At the ML-r²SCAN level, Sr4VBSN6 [Pmc2_1] shows a bulk modulus K of 80 GPa.

At the ML-r²SCAN level, NaNO8(0001) [P6_3/mmc] shows a specific surface energy of 0.09 J/m2.